# Machine-learning estimates (not calculations)

Sc2SbS5 (P-1, #2) was studied in ML-r2SCAN+rVV10 (remark: without LO-TO splitting), where its highest Γ-point phonon frequency equals 372 1/cm.
Zr2Au3 (Fdd2, #43) was studied in ML-r2SCAN (remark: without LO-TO splitting), where its highest Γ-point phonon frequency equals 190 1/cm.
Within ML-r2SCAN+U, PtVO4 (C2/m, #12) (remark: without LO-TO splitting) is found to have a highest Γ-point phonon frequency of 817 1/cm.
BMoO4F (Pmmn, #59) was studied in ML-r2SCAN (remark: without LO-TO splitting), where its highest Γ-point phonon frequency equals 1307 1/cm.
LiTaSiO5 (P21/c, #14) was studied in ML-r2SCAN (remark: without LO-TO splitting), where its highest Γ-point phonon frequency equals 1083 1/cm.
Within ML-r2SCAN, ScPd2In (Fm-3m) (remark: without LO-TO splitting) is found to have a highest Γ-point phonon frequency of 201 1/cm.
TlCrBiO6 (P42nm, #102) was studied in ML-r2SCAN+U (remark: without LO-TO splitting), where its highest Γ-point phonon frequency equals 707 1/cm.
Mg2Al4Zn3In6S20 (P-1) was studied in ML-r2SCAN (remark: without LO-TO splitting), where its highest Γ-point phonon frequency equals 490 1/cm.
Within ML-r2SCAN+U, Fr2KNi3H9 (P-1, #2) (remark: without LO-TO splitting) is found to have a highest Γ-point phonon frequency of 1886 1/cm.
Within ML-r2SCAN+rVV10, CsAcCdTe3 (P-1, #2) (remark: without LO-TO splitting) is found to have a highest Γ-point phonon frequency of 153 1/cm.
C8H6N6O5 (P-1, #2) was studied in ML-r2SCAN+rVV10 (remark: without LO-TO splitting), where its highest Γ-point phonon frequency equals 3203 1/cm.
Lu2Se2S (P-42m, #111) was studied in ML-r2SCANh (remark: without LO-TO splitting), where its highest Γ-point phonon frequency equals 278 1/cm.
Cr5Sb2O12 (C2/m, #12) was studied in ML-r2SCAN (remark: without LO-TO splitting), where its highest Γ-point phonon frequency equals 761 1/cm.
ScTiS2O6 (P1) was studied in ML-r2SCAN+U (remark: without LO-TO splitting), where its highest Γ-point phonon frequency equals 980 1/cm.
Within ML-r2SCAN, Cu2BaGeO4 (I-4, #82) (remark: without LO-TO splitting) is found to have a highest Γ-point phonon frequency of 739 1/cm.
Within ML-r2SCAN+rVV10, Mg4Cu3AgSb4 (I-4c2, #120) (remark: without LO-TO splitting) is found to have a highest Γ-point phonon frequency of 244 1/cm.